Machine-learning estimates, not calculations

1. monoclinic BiO2 (100) grown on rhombohedral MgTiO3 (01-12): ML-r2SCAN+rVV10 work of separation W_sep 1.15 J/m^2
2. Fm-3m YPo(100) on I4/mmm Sr4As2O(001): ML-r2SCAN+rVV10 (remark: this method failed a lab check: work of separation) work of separation W_sep 0.32 J/m^2
3. monoclinic V2Se9 (110) grown on monoclinic Bi2In4S9 (001): ML-r2SCAN+rVV10 work of separation W_sep 0.45 J/m^2
4. I4/mmm TiAl3(101) on P42/mnm Bi2MgO6(100): ML-r2SCAN+rVV10 (remark: this method failed a lab check: work of separation) work of separation W_sep 5.59 J/m^2
5. orthorhombic YGe (010) grown on monoclinic BaTi2O5 (10-1): ML-r2SCAN+rVV10 (remark: this method failed a lab check: work of separation) work of separation W_sep 1.56 J/m^2
6. cubic NdCd (111) grown on cubic YNiBi (100): ML-r2SCAN+rVV10 (remark: this method failed a lab check: work of separation) work of separation W_sep 2.09 J/m^2
7. orthorhombic ZrGe (001) grown on tetragonal TeO2 (110): ML-r2SCAN+rVV10 (remark: this method failed a lab check: work of separation) work of separation W_sep 1.9 J/m^2
8. hexagonal Ta2GaC (0001) grown on tetragonal YSi2 (001): ML-r2SCAN+rVV10 work of separation W_sep 4.27 J/m^2